Within ML-r2SCAN+rVV10, a rhombohedral Sb(0001)/tetragonal SrMoO4(001) junction (remark: this method failed a lab check) is found to have a W_sep of 0.31 J m-2.
Within ML-r²SCAN, CaAu2Al2 (001) [P4/nmm] is found to have a WF of 2.97 eV.
Within ML-HSE06 on a learned potential's paths, interstitial strontium diffusion in Sr2Ta2O7 (strontium pyrotantalate) [Fd-3m] (ion charge: 2, path: the easiest) is found to have an E_m of 1.43 eV.
Within ML-r²SCAN, WRe4OsC3 (010) [Cmc21] is found to have an E_ads(H) from r2SCAN of -0.93 eV.
Within ML-r2SCAN+rVV10 with HSE06 band edges, cubic PdSb2(111) deposited on rhombohedral Bi2Se3(0001) (remark: this method failed a lab check) is found to have an electron barrier height of -0.79 eV.
Within ML-r²SCAN, SrBiAgS3 [P-1] is found to have a bulk modulus B_0 of 42.8 GPa.
Within ML-HSE06, ordered Cd0.25Mg0.75S [R3m] is found to have an estimated energy band gap of 3.38 eV.
Pr2TaSbO8 [C2] was studied in ML-r2SCAN, quasi-harmonic to first order, where its mean linear thermal expansion coefficient at 300 K from r2SCAN equals 9.1 ×10⁻⁶ K⁻¹.